# Estimates from a network trained on simulations for real and hypothetical materials (not calculations)

Ca₂Os in Pnma, no. 62 by ML-r2SCAN meta-GGA => ωp,max 2.95 eV
Lu3Zr10Sn5Pt4 in I422 by ML-r2SCAN meta-GGA => N(EF) with SOC 0.74 per eV per atom
InAsTeO₆ in P3̄1c, no. 163 by ML-r2SCAN meta-GGA => specific heat cv at 298 K 0.405 J/(g K)
La₃TiN₄F in Pnma, no. 62 by ML-r2SCAN meta-GGA => m_pol (holes) 2.25 m_e
BaCa₃B₄S₁₀ in Cc, no. 9, at 300 K by ML-r2SCAN meta-GGA => lattice thermal conductivity (kL) 0.66 W m-1 K-1
Ca₃W₂Si₃O₁₂ in Ia3̄d, no. 230 by ML-PBEsol+U => wavenumber ν̃ of the most intense IR line 846 cm-1
Zn₃Mn₂Sb(PRu₄)₆ in P2/m, no. 10 by ML-r2SCAN+U => P(EF) 8 %
Zr₂Tl₂AsPO₁₀ in C2, no. 5 by ML-r2SCAN meta-GGA => estimated Eg^dir (with SOC) 3.90 eV
C8H4F4N2O4 in C2/c by ML-r2SCAN+rVV10 => mh* along c 4.5 m_e
CsYbSe₂ in P6₃/mmc, no. 194 by ML-r2SCAN+rVV10 => Debye characteristic temperature from the first moment of the phonon spectrum 200 K
Na9Tl2B21Cl2O44 in P2/m by ML-r2SCAN shifted to the HSE06 gap => lowest photon energy with direct absorption coefficient α_dir ≥ 10 μm⁻¹ 5.07 eV
Nb6CrRu5 in Immm by ML-r2SCAN meta-GGA => energy width of the spin-wave spectrum 143 meV
SrPtUO₆ in P312, no. 149 by ML-r2SCAN and HSE06 => maximum longitudinal piezoelectric coefficient d33* 3.0 pC/N
LaMgFAl₂ in P4/nmm, no. 129 by ML-r2SCAN meta-GGA => product of resistivity and electron mean free path along the most favourable axis 23.6 ×10⁻¹⁶ Ω m²
Y₂Co₃CuAl₄ in P4̄m2, no. 115 by ML-r2SCAN meta-GGA => ρ × λ (worst axis) 33.5 ×10⁻¹⁶ Ω m²
Sr₄CaSi₂ in Pnma, no. 62 by ML-r2SCAN meta-GGA => plasmonic FOM (−Re ε/Im ε) at 633 nm 0.00
BaLa8CoSi6O26 in P1 by ML-r2SCAN+U => VB1–VB2 splitting in the spin channel of the VBM 0.049 eV
amorphous Sn50Hf40Zn10 oxide by ML-r2SCAN+rVV10 (remark: a learned potential made the glass) => average cation coordination number 5.96
Sr₂PGa₃ in Pmm2, no. 25 by ML-r2SCAN meta-GGA => intensity reflection coefficient at 633 nm 38.4 %
BaRa2Cr3O12 in Cc by ML-r2SCAN meta-GGA => Debye characteristic temperature from the first moment of the phonon spectrum 706 K
tin(100)/cubic perovskite-type potassium tantalate (110) interface by ML-r2SCAN+rVV10 (remark: this method failed a lab check) => Young contact angle θY 97 °
RbErS₂ in R3̄m, no. 166 by ML-r2SCAN+rVV10 shifted to the HSE06 gap => RI at 589 nm (polarization ⊥ c) 2.26
Al3ZnSiAg15 in P4/mmm by ML-r2SCAN meta-GGA => ωp,max 7.33 eV
BeBa₂SiS₄ in P1̄, no. 2 by ML-r2SCAN meta-GGA => net magnetization 0.000 Bohr magnetons per atom
iron(110)/β-YF3-type yttrium fluoride (010) interface by ML-r2SCAN+rVV10 (remark: this method failed a lab check) => work of adhesion (lesser of the work of separation and twice the metal surface energy) 0.58 J/m²
PrSeI in R-3m by ML-r2SCAN meta-GGA => Young's modulus of elasticity 19.2 GPa
Ba2MgSi2O7 in P-421m by ML-r2SCAN shifted to the HSE06 gap => RI at 589 nm (polarization ⊥ c) 1.68
As₈Te₉ in R3̄m, no. 166 by ML-r2SCAN+rVV10 => ωp,max 0.69 eV
Sr₂CaBN₃ in P4/mmm, no. 123, Li replacing Ca (Li_Ca), in the growth that favours it most by ML-r2SCAN with HSE06 band edges (remark: further charges may be stable) => ΔEf(q = -1) with the Fermi energy at the VBM 1.51 eV
Pd₃CuAg₁₂ in P4/mmm, no. 123 by ML-r2SCAN meta-GGA => estimated SOC-corrected band gap 0.00 eV
CuAuAl in Cmc2₁, no. 36 by ML-r2SCAN meta-GGA => Re(ε) at 633 nm -9.1
Y₃HoAl₅Ag₂ in P4/m, no. 83 by ML-r2SCAN meta-GGA => E_coh with spin-orbit coupling 4.14 eV atom⁻¹